Estimates, from a fitted model

ML-estimated energy gap [electron volts]:
cubic SrZr₀.₈In₀.₂O₃ (No. 221): 5.1
Ba₃K₄S₁₁Si₂Te: 3.0
Rb₁.₉₈Cs₀.₀₂PdBr₆: 1.6
RbVO₂.₈₂S₀.₁₈: 2.0
KO₁₂P₄Tb: 7.5
Cu₃Li₀.₉₆Na₀.₀₄Sn₂O₆: 2.3
F₁₀OPRe: 3.8
MgSeF: 2.5
NiSe₀.₃S₁.₇: 0.36
Ge₃K₂MgSe₈: 2.2
MgS₀.₃Se₀.₇: 4.6
GeSb1.92Al0.08S4: 1.6
As₂Cs₂La₂O₁₁Sn: 4.4
CsHgSe₃Yb: 1.8
Al0.9Ga0.1CuTe2: 1.9
CdCsS₃Tm: 3.2